Neural-network predictions for real and hypothetical materials.

crystal, space group, case, method, remark, result
Sr8ZnPtO10, P-1, -, ML-r2SCAN meta-GGA, -, high-frequency dielectric constant ε∞ (r2SCAN) 4.04
V21Zn2Si20, "I4/mmm, No. 139", -, ML-r2SCAN meta-GGA, -, bulk modulus 197 GPa
MgIn4P4S, Cc, at 300 K, ML-r2SCAN+rVV10, -, isotopically pure lattice thermal conductivity 19.2 W m⁻¹ K⁻¹
LaRhSe, "P3m1, No. 156", -, ML-r2SCAN meta-GGA, -, E_f -1.39 eV per atom
c-BN(110) covered by MoP, -, -, ML-r2SCAN with HSE06 band edges, this method failed a lab check, n-type SBH 3.07 eV
Ti2Pt2In, P42/mnm, (101) surface, ML-r2SCAN meta-GGA, -, E_vac − EF 4.18 eV
SrGd2Mg2Si3O12, "I41/acd, No. 142", -, ML-HSE06 hybrid DFT, -, predicted band gap 5.95 eV
ThNCl, R-3m, -, ML-r2SCAN+rVV10, -, CBM effective mass 1.21 m_e
amorphous As41Te59, -, -, ML-r2SCAN+D3, a learned potential made the glass, predicted bandgap without tail states 0.98 eV
junction between HgxCd1−xS (x = 0.125) and InxGa1−xAs (x = 0.5) grown on Ge(110), -, -, ML-HSE06+SOC, this method failed a lab check, valence band offset ΔEv (positive if lower in the second layer) -1.36 eV
LiF(100) on top of AgAlTe2(101), -, -, ML-r2SCAN+rVV10 with HSE06 band edges, -, valence band offset ΔEv (positive if lower in the substrate) -5.28 eV
Gd4Bi2O, "Pmmn, No. 59", -, ML-r2SCAN meta-GGA, -, shear elastic modulus 31.5 GPa
Cu10Co2Sb4S13, I-42m, -, ML-r2SCAN meta-GGA, -, E_f -0.30 eV per atom
AlN(0001) covered by CoGa, -, -, ML-r2SCAN meta-GGA, -, interface energy per unit area 1.77 J/m^2
In(110) on TlI(010), -, -, ML-r2SCAN+rVV10, this method failed a lab check, work of interfacial separation 0.37 J/m^2
amorphous Si13Se82Nb5, -, -, ML-r2SCAN+rVV10, a learned potential made the glass, elastic modulus (E) 12.8 GPa
CsRb3Cd2Si2, Pm, -, ML-r2SCAN meta-GGA, -, CBM effective mass 0.63 m_e
Al-ended V2AlC(0001) with a CuPd(110) overlayer, -, -, ML-r2SCAN+rVV10, this method failed a lab check, work of separation (WoS) 3.98 J/m^2
CuTaF8, "C2221, No. 20", -, ML-r2SCAN+rVV10, -, bulk modulus 36.4 GPa
I4/mmm Pt2Si(101) on R3m InSe(0001), -, -, ML-r2SCAN+rVV10 with HSE06 band edges, this method failed a lab check, n-type SBH -0.01 eV
Na(100) on monoclinic Al2O3(100), -, -, ML-r2SCAN+rVV10, this method failed a lab check, work of interfacial separation 0.29 J/m^2
BaLaMgRuO6, I-4, "neutral O vacancy, O-rich", ML-r2SCAN meta-GGA, -, defect formation energy 3.98 eV
CuBS2(101) on top of SrIn2P2(0001), -, -, ML-r2SCAN+rVV10 with HSE06 band edges, -, valence band offset ΔEv (positive if lower in the substrate) -0.99 eV
melt-quenched amorphous Te92Ga8, -, -, ML-r2SCAN+D3, a learned potential made the glass, energy of formation per atom 0.05 eV per atom
CaCd2F6, P-31m, (10-11) surface, ML-r2SCAN meta-GGA, -, VBM depth below vacuum 8.30 eV
TiPt7(112) slab, "I4/mmm, No. 139", -, ML-r2SCAN meta-GGA, -, E_surf 2.01 J/m^2
junction between Si1−xGex (x = 0.78125) and Sn grown on Si0.03Ge0.97(110), -, -, ML-HSE06+SOC, this method failed a lab check, valence band offset ΔEv (positive if lower in the second layer) -0.36 eV
NaTaO3(120) with a Pb(111) overlayer, -, -, ML-r2SCAN+rVV10 with HSE06 band edges, -, n-type SBH -0.06 eV
silicon nitride (Si3N4), "P63/m, No. 176", absolute temperature 300 K, ML-r2SCAN meta-GGA, -, isotopically pure lattice thermal conductivity 194 W m⁻¹ K⁻¹
Y3C2(10-11) slab, "R-3m, No. 166", -, "ML-BEEF-vdW, on RPBE's structures", -, "ΔE_ads of O* (DFT, BEEF-vdW) -3.18 eV"
junction between In0.25Al0.4375Ga0.3125As and GaAs1−xSbx (x = 0.9375) grown on GaAs(001), -, -, ML-HSE06+SOC, this method failed a lab check, valence band offset ΔEv (positive if lower in the second layer) -1.24 eV
2L-LuTe3, -, -, ML-r2SCAN+rVV10, this method failed a lab check, interlayer separation energy 0.391 J/m^2